Within ML-r2SCAN and r2SCAN+rVV10, Al₄Sb₃P (space group P4̄3m) is found to have a static εr of 11.
Ca-doped Rh at 700 K was studied in ML-DFT-r2SCAN, where its free energy of grain boundary segregation equals -1.2 eV.